Estimates, from a fitted model

Each compound, then its ML-estimated volume per atom [Å³ per atom]
BaH8Cl2O4, 12.1
Sm5Cd2Pb5F, 27
NaCaMn0.2Al0.8H2OF6, 11.2
KLaZnP2O8, 13.7
K2Cd2Sb3, 33
TaS2O, 18.2
Mn3Mo, 13.1
LiTl6Ru, 24
K3GdS3O12, 14.5
PbS2O7, 13.2
LaGdO3, 15.5
Na3Eu4Zn6In8, 25
Mo0.94Se0.06PH3O7, 11.6
Ba2YCrO6, 14.7
NaNd2SnO6, 13.6
Zr0.54Y0.46O1.893, 12.9